compound & space group & case & method & remark & result \\
\hline
Er$_3$Pd$_2$Ga$_4$(20$\bar{1}$) surface & C2/m, no. 12 & - & ML-DFT (r2SCAN) & - & WF 3.47 eV \\
HfMo$_3$C$_2$(0001) surface & P$\bar{3}$m1, no. 164 & - & an ML model of the study of adsorption in HSE06 (starting from r2SCAN's structures) & - & adsorption energy E$_{ads}$ of OH calculated with the HSE06 hybrid functional -1.61 eV \\
Bi$_2$AgPO$_2$ & C2/m, no. 12 & - & ML-DFT (r2SCAN) & - & K$_0$ 37.3 GPa \\
HgZnS2 & P-4m2 & S on Zn's site & ML-hybrid DFT (HSE06) & further charges may be stable & E(0/-1) - E$_{VBM}$ 1.42 eV \\
a-Bi$_{0.65}$Si$_{0.35}$O$_x$ & - & - & ML-DFT (r2SCAN) & a learned potential made the glass & ε$_s$ 18.3 \\
ditantalum pentoxide & C2/c, no. 15 & Pt replacing Ta, at the defect's most favorable μ limit & ML-r2SCAN with HSE06 band edges & further charges may be stable & formation energy with the Fermi level at midgap 1.57 eV \\
Zn$_{13}$Ga$_2$O$_{16}$ & R$\bar{3}$m, no. 166 & - & ML-DFT (r2SCAN) & - & effective mass of holes 1.78 mₑ \\
BaCaSi$_4$ & Pnma, no. 62 & - & ML-evGW0 & - & estimated band gap 1.47 eV \\
Ta (110) bonded to CdF$_2$ (110) (fluorite structure) & - & - & ML-r2SCAN+rVV10 & this method failed a lab check & work of separation (WoS) 2.37 J/m^2 \\
orthorhombic Ni$_2$Si (001)/rhombohedral ZnSnF$_6$ (01$\bar{1}$2) stack & - & - & ML-r2SCAN+rVV10 with HSE06 band edges & this method failed a lab check & electron barrier height 0.59 eV \\
Pb(001) on MoN(0001) (δ-MoN structure) & - & - & ML-r2SCAN+rVV10 & this method failed a lab check & work of separation (WoS) 1.34 J/m^2 \\
RuIrAs$_2$(110) surface & Pmc2$_1$, no. 26 & - & an ML model of the study of adsorption in HSE06+D4 (starting from r2SCAN's structures) & - & E$_{ads}$ of CO (HSE06+D4) -2.01 eV \\